Estimates, from a fitted model

For each compound: ML-estimated bulk modulus [GPa]; ML-estimated shear modulus [GPa]; ML-estimated Young modulus [GPa]
Mg$_{0.997}$Bi$_{1.998}$Cr$_{0.002}$Zn$_{0.003}$O$_{4}$: 60, 33, 80
YCrS$_{4}$ (I4$_{1}$/amd, no. 141): 71, 30, 78
Mn2WO4 (P-3m1): 132, 47, 120
YbPt2.85Ni0.15Si0.48: 195, 65, 170
Ba$_{3}$Mo$_{0.94}$W$_{0.06}$NbO$_{8.5}$: 71, 39, 100
Br$_{4}$H$_{10}$Na$_{8}$O$_{6}$S$_{2}$Zn: 19.3, 9, 23
CePd4P12: 117, 59, 150
In2Ni3O18Si6: 139, 67, 170